an ML model of a dielectric-dependent hybrid + SOC gives β-Al0.5In0.5GaO3/β-Al0.25Ga1.75O3 on β-Al1.25Ga0.75O3(010) (remark: this method failed a lab check) a hole barrier from the first layer into the second of 0.27 eV.

an ML model of a dielectric-dependent hybrid + SOC gives the calcium hafnate/KxNa1−xSbO3 (x = 0.5) heterojunction on a (001) NdScO3 substrate (remark: this method failed a lab check) a hole barrier from the first layer into the second of 0.10 eV.

an ML model of a dielectric-dependent hybrid + SOC gives the Sr0.5Pb0.5Zr0.75Ti0.25O3/LaAlxSc1−xO3 (x = 0.25) heterojunction on a (001) KNb0.75Sb0.25O3 substrate (remark: this method failed a lab check) a hole barrier from the first layer into the second of 0.89 eV.

an ML model of a dielectric-dependent hybrid + SOC gives YInO3/LaGa0.5Sc0.5O3 on CaSnO3(001) (remark: this method failed a lab check) a hole barrier from the first layer into the second of 0.27 eV.

an ML model of a dielectric-dependent hybrid + SOC predicts that Ca0.5Pb0.5Hf0.25Sn0.75O3/SrSnO3 on Ba0.5Pb0.5SnO3(001) (remark: this method failed a lab check) has a hole barrier from the first layer into the second of 1.26 eV.

an ML model of a dielectric-dependent hybrid + SOC gives the lanthanum gallate/sodium antimonate heterojunction on a (001) SmScO3 substrate (remark: this method failed a lab check) a hole barrier from the first layer into the second of 0.53 eV.

an ML model of a dielectric-dependent hybrid + SOC gives the barium titanate/BaxPb1−xSnO3 (x = 0.5) heterojunction on a (001) SrTiO3 substrate (remark: this method failed a lab check) a hole barrier from the first layer into the second of 0.17 eV.

an ML model of a dielectric-dependent hybrid + SOC gives PbTiO3/BaSnO3 on NdScO3(001) (remark: this method failed a lab check) a hole barrier from the first layer into the second of 1.70 eV.

an ML model of a dielectric-dependent hybrid + SOC predicts that the β-Al1.25In0.5Ga0.25O3/β-Al0.5In0.25Ga1.25O3 heterojunction on a (010) β-Ga2O3 substrate (remark: this method failed a lab check) has a hole barrier from the first layer into the second of -0.24 eV.

an ML model of a dielectric-dependent hybrid + SOC predicts that the sodium niobate/LaAlxSc1−xO3 (x = 0.5) heterojunction on a (001) KTa0.5Nb0.5O3 substrate (remark: this method failed a lab check) has a hole barrier from the first layer into the second of 0.16 eV.

an ML model of a dielectric-dependent hybrid + SOC gives the β-Al1.25In0.5Ga0.25O3/β-Ga2O3 heterojunction on a (010) β-Al0.75Ga1.25O3 substrate (remark: this method failed a lab check) a hole barrier from the first layer into the second of -0.08 eV.

an ML model of a dielectric-dependent hybrid + SOC gives the LaAlxY1−xO3 (x = 0.25)/potassium tantalate heterojunction on a (001) LaScO3 substrate (remark: this method failed a lab check) a hole barrier from the first layer into the second of -0.10 eV.

an ML model of a dielectric-dependent hybrid + SOC predicts that the Ba0.5Sr0.5Sn0.5Ti0.5O3/silver niobate heterojunction on a (001) KTaO3 substrate (remark: this method failed a lab check) has a hole barrier from the first layer into the second of -1.04 eV.

an ML model of a dielectric-dependent hybrid + SOC predicts that the KTaxNb1−xO3 (x = 0.5)/PbZrxSn1−xO3 (x = 0.25) heterojunction on a (001) Ba0.5Pb0.5Zr0.5Sn0.5O3 substrate (remark: this method failed a lab check) has a hole barrier from the first layer into the second of -0.26 eV.

an ML model of a dielectric-dependent hybrid + SOC predicts that the YGaO3/YLuO3 heterojunction on a (001) CaZr0.25Hf0.75O3 substrate (remark: this method failed a lab check) has a hole barrier from the first layer into the second of -0.50 eV.

an ML model of a dielectric-dependent hybrid + SOC predicts that Y0.5Bi0.5ScO3/SrZr0.5Sn0.5O3 on LSAT(001) (remark: this method failed a lab check) has a hole barrier from the first layer into the second of 1.70 eV.

an ML model of a dielectric-dependent hybrid + SOC predicts that the PbSnxTi1−xO3 (x = 0.5)/LaScxLu1−xO3 (x = 0.5) heterojunction on a (001) BaSn0.5Ti0.5O3 substrate (remark: this method failed a lab check) has a hole barrier from the first layer into the second of 0.40 eV.

an ML model of a dielectric-dependent hybrid + SOC predicts that the LaxBi1−xGaO3 (x = 0.5)/lead titanate heterojunction on a (001) Sr0.5Pb0.5SnO3 substrate (remark: this method failed a lab check) has a hole barrier from the first layer into the second of -0.53 eV.

an ML model of a dielectric-dependent hybrid + SOC predicts that LaGa0.25Sc0.75O3/KNbO3 on K0.5Ag0.5TaO3(001) (remark: this method failed a lab check) has a hole barrier from the first layer into the second of -0.06 eV.

an ML model of a dielectric-dependent hybrid + SOC predicts that the sodium antimonate/BaxPb1−xTiO3 (x = 0.5) heterojunction on a (001) SrTiO3 substrate (remark: this method failed a lab check) has a hole barrier from the first layer into the second of -1.84 eV.

an ML model of a dielectric-dependent hybrid + SOC predicts that the lead metastannate/silver tantalate heterojunction on a (001) LaScO3 substrate (remark: this method failed a lab check) has a hole barrier from the first layer into the second of -0.05 eV.

an ML model of a dielectric-dependent hybrid + SOC predicts that Sr0.5Pb0.5Ti0.75Ge0.25O3/LaGaO3 on SrTiO3(001) (remark: this method failed a lab check) has a hole barrier from the first layer into the second of 1.13 eV.

an ML model of a dielectric-dependent hybrid + SOC gives β-Al0.5In0.25Ga1.25O3/β-Al0.75In0.25GaO3 on β-Al1.25In0.5Ga0.25O3(−201) (remark: this method failed a lab check) a hole barrier from the first layer into the second of 0.11 eV.

an ML model of a dielectric-dependent hybrid + SOC predicts that Ba0.5Ca0.5Zr0.75Ge0.25O3/K0.5Ag0.5Ta0.5Nb0.5O3 on Sr0.5Pb0.5Zr0.25Sn0.75O3(001) (remark: this method failed a lab check) has a hole barrier from the first layer into the second of -0.67 eV.